1. Sc2V2C3 [C2/m]: ML-HSE06 estimated VBM–CBM gap 0.0 eV
2. SrLiBeGa₃As₄ [P3, trigonal]: ML-HSEsol estimated VBM–CBM gap 0.9 eV
3. TaCN₃ [R-3, rhombohedral]: ML-HSE06 estimated VBM–CBM gap 2.3 eV
4. Ba3EuIrO6 [R-3c]: ML-HSE06 estimated VBM–CBM gap 1.5 eV
5. Sr₂LuRhO₆ [P2₁/c, monoclinic]: ML-HSE06 estimated VBM–CBM gap 0.8 eV
6. Li₂Lu₂Zn₃WO₁₀ [I-42m, tetragonal]: ML-GW (G0W0 from r2SCAN) estimated VBM–CBM gap 4.1 eV
7. Y₃As₂ [Pnma, orthorhombic]: ML-HSE06 estimated VBM–CBM gap 0.0 eV
8. ZnBeGe₂O₆ [Ibam, orthorhombic]: ML-HSE06 estimated VBM–CBM gap 4.8 eV
9. TeIr₂O₆ [P2₁/c, monoclinic]: ML-HSE06 estimated VBM–CBM gap 0.3 eV
10. Ni₃WO [Pm-3n, cubic]: ML-HSE06 estimated VBM–CBM gap 0.0 eV
11. Mn₂SbF₆ [C2/c, monoclinic]: ML-HSE06 estimated VBM–CBM gap 4.1 eV
12. Ge₂ScAsTe₄ [P2/m, monoclinic]: ML-HSE06 estimated VBM–CBM gap 0.5 eV
13. AgHgGaS₃ [Cm, monoclinic]: ML-DD-RSH-CAM with spin-orbit coupling estimated VBM–CBM gap 1.5 eV
14. Mg₂ScCr₃S₈ [R-3m, rhombohedral]: ML-HSE06 estimated VBM–CBM gap 2.7 eV
15. Y6Mg3Sc4Zn3Cu6 [R-3]: ML-HSE06 estimated VBM–CBM gap 0.0 eV
16. P2TeO7 [P-1]: ML-HSE06 estimated VBM–CBM gap 5.5 eV